README: all listed values are machine-learned estimates of what the stated method would give and should not be cited as calculations or measurements. Some random noise has been added.

With ML-estimated r2SCAN, the film-substrate work of separation (including relaxation, with the impurity remaining on the surface where it is more stable) for a film of Au (001) on IrO$_2$ (110) with 13.8 atoms/nm² of zirconium at the interface (remark: not checked against measurements) is about 3.4 J m-2.
In the ML-estimated r2SCAN+rVV10 description of the Fe (110)/ZnF$_2$ (110) interface after the addition of an amount of carbon equivalent to 0.57 ML (remark: this method failed a lab check: a work of adhesion's change between two substrates), the relaxed separation work is 1.4 J m-2.
In this work, the relaxed work of separation (impurity left on the energetically preferred surface) for the In (101)/HfN (001) interface after the addition of 0.83 ML of sulfur (remark: this method has passed no lab check, and failed one on pairs that react) at the ML-estimated r2SCAN+rVV10 level is 1.9 J m-2.
What does ML-estimated r2SCAN give for the work of separation (relaxed, with the impurity staying on whichever surface gives the lower energy) of an overlayer of Au (111) on Ta$_2$Si (112) with carbon at 9.1 atoms per nm² at the buried interface (remark: not checked against measurements)? 1.18 J m-2.
The ML-estimated r2SCAN functional places the impurity-modified work of separation for a layer of Li (110) on a substrate of Ta$_2$C (0001) with chlorine at an areal density of 6.5 nm^-2 sandwiched between them (remark: not checked against measurements) at about 0.4 J m-2.
Question: For the W (110)/MoN (10$\bar{1}$1) boundary decorated with 3.5e14 atoms/cm² of nitrogen (remark: this method has passed no lab check, and failed one on pairs that react), what is the relaxed work of separation in ML-estimated r2SCAN+rVV10? Answer: 4.1 J m-2.
Turning to Fe (110) in contact with baddeleyite-structured ZrO$_2$ (001) across an interface containing manganese impurities at 7.5e14 cm⁻² (remark: this method failed a lab check: a work of adhesion's change between two substrates), the ML-estimated r2SCAN+rVV10 relaxed separation work (lower of the values for leaving the impurity on the film or on the substrate) amounts to 2.3 J m-2.
For reference, the ML-estimated r2SCAN relaxed adhesion energy (work per area to split the interface, minimized over which surface keeps the impurity) for a film of RuAl (110) on W$_2$C (111) with 1.0e15 atoms/cm² of carbon at the interface (remark: not checked against measurements) is 3.3 J m-2.
The predicted impurity-modified work of separation for Sc$_2$O$_3$ (110) coated with W (110), with chromium at a dose of 8.8e14 cm^-2 at the boundary (remark: this method failed a lab check: a work of adhesion's change between two substrates), using ML-estimated r2SCAN+rVV10, is 2.5 J m-2.
The ML-estimated r2SCAN+rVV10 number for the film-substrate work of separation (including relaxation, with the impurity remaining on the surface where it is more stable) of Pt (111) on Pt-terminated PtCoO$_2$ (0001) with an amount of chromium equivalent to 0.86 ML where the two meet (remark: this method has passed no lab check, and failed one on pairs that react) is about 5.9 J m-2.
If you need the relaxed separation work for the Cr (110)/rutile-structured TiO$_2$ (100) stack with 0.83 ML of sulfur between the layers (remark: this method failed a lab check: a work of adhesion's change between two substrates), ML-estimated r2SCAN+rVV10 gives 0.4 J m-2.
If ML-estimated r2SCAN+rVV10 is used for the Sn (100)-on-W-terminated WC (0001) interface carrying 2.3 atoms/nm² of chromium (remark: this method has passed no lab check, and failed one on pairs that react), the resulting relaxed adhesion energy (work per area to split the interface, minimized over which surface keeps the impurity) is 3.13 J m-2.
With exchange and correlation described by ML-estimated r2SCAN, the relaxed work of separation (impurity left on the energetically preferred surface) for Pt (111) deposited over carbon at a dose of 6.4e14 cm^-2 on SnO$_2$ (101) (remark: not checked against measurements) is about 1.4 J m-2.
According to ML-estimated r2SCAN, the interfacial work of separation (both surfaces relaxed, impurity retained by the one that binds it more strongly) for Ce (111) on Sr-terminated SrHfO$_3$ (101) with hydrogen at a dose of 2.3e14 cm^-2 where the two meet (remark: not checked against measurements) equals 1.4 J m-2.
The predicted interfacial work of separation for the TiAl (101)/Ta$_2$C (01$\bar{1}$2) interface with nitrogen at 0.62 monolayer coverage (remark: this method has passed no lab check, and failed one on pairs that react), using ML-estimated r2SCAN+rVV10, is 3.1 J m-2.
System: HfSi (111) coated with Zn (0001), with fluorine at a coverage of 3/4 ML at the boundary (remark: not checked against measurements); functional: ML-estimated r2SCAN; work of adhesion (energy per area to part the interface into relaxed surfaces, leaving the impurity where the energy is lower): 0.1 J m-2.
The ML-estimated r2SCAN+rVV10 data give the relaxed separation energy per unit area for Na$_2$O (111) coated with Ir (111), with 0.44 ML of carbon at the boundary (remark: this method failed a lab check: a work of adhesion's change between two substrates) as about 0.80 J m-2.
